These calculated values have been blurred a little, so none is exact

baddeleyite-type HfO2, complex of a La atom occupying a Hf site and a Li_i interstitial; approximate HSE06 (remark: some electrons of La_Hf–Li_i(-1) may be the host's own); 0/-1 charge-state transition energy above the VBM 5.84 eV
α-quartz SiO2, C on O's site next to Ga on Si's site; approximate HSE06 (remark: C_O–Ga_Si(-3) may not be converged; C_O–Ga_Si can rearrange into a lower defect); position of the -2/-3 level above the VBM 6.37 eV
4H-SiC in P63mc, Be on Si's site next to S on C's site; approximate HSE06; thermodynamic +1/0 level above the valence band 0.32 eV